Output of a DFT surrogate for possibly hypothetical materials.

According to ML-r2SCAN+rVV10, the neutral V_N defect in C₁₆H₁₆ClNO₃S [No. 4] (N-rich growth conditions) has a formation enthalpy of 1.95 eV.
At the ML-r2SCAN level, Rh₂Si in contact with GaSb (001) shows an interfacial energy per unit area (γ_int) of 0.77 J/m^2.
At the ML-r2SCAN level, a single sulfur impurity atom in fcc Rh shows an impurity solution energy relative to its pure element of 1.07 eV.
According to ML-HSE06, a (101̄1)-oriented Sr₆NdScGa₆O₁₈ surface [No. 148] (from the bulk band edges) (remark: 4f levels left out) has an IP of 6.79 eV.
At the ML-HSE06 level, the Ho_Zn defect in ordered Hg₀.₅Cd₀.₂₅Zn₀.₂₅S [No. 121] (remark: further charges may be stable; 4f levels left out) shows an E(+/0) - E_VBM of 1.36 eV.
At the ML-r2SCAN level, ordered Mg₀.₆Hg₀.₁Zn₀.₃ [No. 186] shows an incompressibility of 52 GPa.
According to ML-r2SCAN, InTiWN₂ (indium titanium tungsten nitride) [No. 99] has an E_form of -0.79 eV atom⁻¹.
At the ML-RPBE level, the (010) face of TiMo intermetallic [No. 65] shows an E_ads(H) from RPBE of -0.84 eV.
At the ML-r2SCAN level, ZrBaRbSbO₆ [No. 36] shows a static k value of 20.5.
At the ML-r2SCAN level, Sr2Pd4Ge3P [P-4m2] shows an elastic shear modulus of 31.0 GPa.
At the ML-r2SCAN level, Y4MgO8 [P-1] shows a hole effective mass of 3.7 m_0.
At the ML-r2SCAN level, SbBrF₂ [No. 4] shows an electron band mass of 1.39 m_0.
According to ML-r2SCAN with HSE06 band edges, the W_Mo defect in Mo₂O₁₁P₂ [No. 62] (remark: further charges may be stable) has an E(+/0) - E_VBM of 1.21 eV.
At the ML-r2SCAN+rVV10 with HSE06 band edges level, P3̄m1 HfS₂ (0001)/P6₃/mmc WS₂ (0001), lattice match 2 shows a valence band offset ΔE_v (positive if lower in WS₂) of -1.33 eV.
At the ML-r2SCAN+rVV10 with HSE06 band edges level, Fm-3m Co(110) on Pmc21 AlGaN2(010) [wurtzite (10-10)] (remark: this method failed a lab check) shows a Schottky barrier Φ_n of 2.11 eV.
At the ML-r2SCAN+rVV10 level, the (011̄) face of Mg₂FeCu₃S₄ (magnesium iron copper sulfide) [No. 2] shows an E_surf of 0.63 J/m^2.